ML estimates for known or invented materials (not calculations).

We ran ML-r²SCAN on InMo2N3 (#164) and found that its ω_p is 3.67 eV.
When YScAs2 (#225) is calculated with ML-r²SCAN, the ω_p is 2.07 eV.
When Ba4Sr3Zn5InRh5 (#1) is calculated with ML-r²SCAN, the ω_p is 2.10 eV.
When Y3Sc9Co6Ni2Pt4 (#123) is calculated with ML-r²SCAN, the ω_p is 3.52 eV.
When Sc4Zn3Sb (#166) is calculated with ML-r²SCAN, the ω_p is 2.91 eV.
When K3Ti3Co8Ge6As5 (#189) is calculated with ML-r²SCAN, the ω_p is 2.16 eV.
We ran ML-r²SCAN on Ti6Ge (#12) and found that its ω_p is 1.86 eV.
When Ta4AlC2 (#63) is calculated with ML-r²SCAN, the intraband plasma energy at the r2SCAN level is 3.40 eV.